- AlBa₃S₂BrO₂ (space group Pnma): ML-r2SCAN+rVV10 energy of zero-point lattice vibrations 39.7 meV atom⁻¹
- magnesium tungsten oxide Mg₂W₃O₈ (space group C2/m): ML-r2SCAN+U energy of zero-point lattice vibrations 72.9 meV atom⁻¹
- Ga₃AsTe₃ (space group Cm): ML-r2SCAN+rVV10 energy of zero-point lattice vibrations 26.1 meV atom⁻¹
- Ba2SnO4 (space group P21/m): ML-r2SCAN energy of zero-point lattice vibrations 48.1 meV atom⁻¹
- rubidium beryllium arsenide RbBeAs (space group R3m): ML-r2SCAN energy of zero-point lattice vibrations 41.9 meV atom⁻¹
- LaSbBi (space group I41md): ML-r2SCAN energy of zero-point lattice vibrations 16.6 meV atom⁻¹
- potassium aluminum molybdenum oxide KAlMo₂O₈ (space group C2/c): ML-r2SCAN energy of zero-point lattice vibrations 73.5 meV atom⁻¹
- C₁₄H₁₀O₆Ru (space group C2/m): ML-r2SCAN+rVV10 energy of zero-point lattice vibrations 193 meV atom⁻¹
- Mg5Al7O16 (space group P2/m): ML-r2SCAN energy of zero-point lattice vibrations 82 meV atom⁻¹
- intermetallic Ir₅Zn₈ (space group R3m): ML-r2SCAN energy of zero-point lattice vibrations 27.3 meV atom⁻¹
- intermetallic Zn₃Au (space group P4/mmm): ML-r2SCAN energy of zero-point lattice vibrations 21.2 meV atom⁻¹
- lanthanum titanium tantalum oxide LaTiTaO₆ (space group P312): ML-r2SCAN energy of zero-point lattice vibrations 65.1 meV atom⁻¹
- Sr2NbN3 (space group C2/c): ML-r2SCAN energy of zero-point lattice vibrations 57.4 meV atom⁻¹
- sodium calcium gadolinium fluoride NaCaGdF₆ (space group R-3): ML-r2SCAN energy of zero-point lattice vibrations 43.4 meV atom⁻¹
- sodium barium oxide Na₂Ba₄O₅ (space group P-1): ML-r2SCAN+rVV10 energy of zero-point lattice vibrations 35.6 meV atom⁻¹
- nickel platinum sulfide NiPt₂S₆ (space group C2/m): ML-r2SCAN+rVV10 energy of zero-point lattice vibrations 47.8 meV atom⁻¹
- magnesium mercury zinc oxide Mg₇HgZn₄O₁₂ (space group P3m1): ML-r2SCAN energy of zero-point lattice vibrations 64.7 meV atom⁻¹
- scandium oxide ScO (space group Fm-3m): ML-r2SCAN+rVV10 energy of zero-point lattice vibrations 60.6 meV atom⁻¹
- strontium bismuth fluoride SrBiF₆ (space group R-3m): ML-r2SCAN+rVV10 energy of zero-point lattice vibrations 37.8 meV atom⁻¹
- Sc₂SrSi₃O₁₀ (space group P2₁/m): ML-r2SCAN energy of zero-point lattice vibrations 86 meV atom⁻¹
- Sc4Rh2Cu (space group R-3m): ML-r2SCAN energy of zero-point lattice vibrations 29.6 meV atom⁻¹
- GaZn₂AsS₂ (space group Cmc2₁): ML-r2SCAN+rVV10 energy of zero-point lattice vibrations 37.4 meV atom⁻¹
- LiBiSe2 (space group Fd-3m): ML-r2SCAN energy of zero-point lattice vibrations 21.1 meV atom⁻¹
- Na4TaV3O12 (space group P4/ncc): ML-r2SCAN energy of zero-point lattice vibrations 67.5 meV atom⁻¹
- CuH₂P₂O₇ (space group C2/c): ML-r2SCAN energy of zero-point lattice vibrations 129 meV atom⁻¹
- YbSb₆Te₉S (space group P4/nmm): ML-r2SCAN+rVV10 energy of zero-point lattice vibrations 17.2 meV atom⁻¹
- strontium tantalum fluoride SrTaF₇ (space group Pa-3): ML-r2SCAN energy of zero-point lattice vibrations 54.5 meV atom⁻¹
- Ba2ScInSe5 (space group Cmc21): ML-r2SCAN+rVV10 energy of zero-point lattice vibrations 23.6 meV atom⁻¹
- CsLa2Ag3Te5 (space group Cmcm): ML-r2SCAN+rVV10 energy of zero-point lattice vibrations 16.2 meV atom⁻¹
- mercury nickel platinum oxide Hg₃NiPtO₆ (space group R-3c): ML-r2SCAN+U energy of zero-point lattice vibrations 55.7 meV atom⁻¹
- HfSbSe (space group P213): ML-r2SCAN energy of zero-point lattice vibrations 24.7 meV atom⁻¹
- PtKIO₆ (space group P312): ML-r2SCAN energy of zero-point lattice vibrations 71.1 meV atom⁻¹